Predictions of a model fitted to DFT for known or invented materials (not first-principles results)

Ge2 Pd1 S6 (C2), evaluated at temperature T = 300 K by ML-r²SCAN+rVV10 → isotopically pure lattice thermal conductivity 10 W m⁻¹ K⁻¹
MgIn2O4 (Pnma) by ML-r²SCANh → low-frequency dielectric constant 21
amorphous Tb0.6Sc0.4Al1.5 on 4H-SiC by ML-r²SCAN with hybrid band edges (remark: a learned potential made the glass; this method failed a lab check; 4f levels left out) → conduction-band offset ΔE_c (Tb0.6Sc0.4Al1.5 relative to 4H-SiC) 0.0 eV
amorphous Sc48Mg31Si21 oxide by ML-r²SCAN (remark: a learned potential made the glass) → energy of formation per atom -3.3 eV per atom
film of HfGe on GaN(0001) by ML-r²SCAN → interface energy 0.4 J/m²
Si1 Ti8 (P6/mmm) by ML-r²SCAN → plasma frequency ω_p 2.3 eV
Cd2 Cs3 Nb1 S6 (C2/c), (20-1) facet by ML-r²SCAN+rVV10 → surface energy per unit area 0.3 J/m²
film of CrB on α-Ga2O3(0001) by ML-r²SCAN → interface energy 1.3 J/m²
amorphous Si90Y8Al2 oxynitride with 21% N by an ML model of a learned potential → density ρ 2.7 g/cm3
Cs2 O16 S5 (P2_1) by ML-r²SCAN → E_f -1.5 eV per atom
C4 Nb7 P4 (Immm) by ML-r²SCAN → E_f -0.7 eV per atom
FeRh (P-3m1), (0001) surface by ML-RPBE → RPBE adsorption energy of C 2.4 eV
nickel-silicon-boron amorphous alloy (66 at.% Ni, 8 at.% Si and 26 at.% B) by ML-r²SCAN (remark: a learned potential made the glass) → ΔE_form -0.2 eV per atom
Ba1 Mg1 S2 (R3m), neutral V_Mg center, μ_Mg at the Mg-rich limit by ML-r²SCAN → formation enthalpy 5.2 eV
Aem2 Bi2TeO5(100) on P43212 Y2Ge2O7(001) by ML-r²SCAN+rVV10 with HSE06 band edges → ΔE_v (Bi2TeO5 relative to Y2Ge2O7) 1.6 eV
Ba0.5Pb0.5Hf0.5Sn0.5O3/BaZrO3 heterojunction, pseudomorphic on Ca0.5Pb0.5HfO3(001) by an ML model of a dielectric-dependent hybrid+SOC (remark: this method failed a lab check) → ΔE_v (Ba0.5Pb0.5Hf0.5Sn0.5O3 relative to BaZrO3) 0.6 eV
Cs2LiPO3 (P21/m), (100) surface by ML-r²SCAN → ionization potential (IP) 2.4 eV
amorphous HfO2/largely disordered ScSr interface by ML-r²SCAN (remark: a learned potential made the glass) → rigid work of separation 3.6 J/m²
Ac2 La4 N15 Ta6 (P2/m) by ML-r²SCAN → plasma frequency ω_p 2.8 eV
Nb15 O42 Pd16 Th1 (I4_1md) by ML-HSE06 → predicted band gap 0.0 eV
amorphous As28Te39In33 by ML-r²SCAN (remark: a learned potential made the glass) → static k value 23
La2 O6 W1 (P2_12_12_1), Mg_La center, at the allowed chemical potentials that minimize its formation energy by ML-r²SCAN with HSE06 band edges (remark: further charges may be stable) → defect formation energy E^f for a mid-gap Fermi level 1.1 eV
Mo16 O64 Sn1 Zr7 (C2/m), N_O center by ML-HSE06 (remark: further charges may be stable) → charge-state transition level (0/-1) referenced to the VBM 2.0 eV
film of Pt2Ge on AlN(0001) by ML-r²SCAN with HSE06 band edges (remark: this method failed a lab check) → Φ_Bn 3.1 eV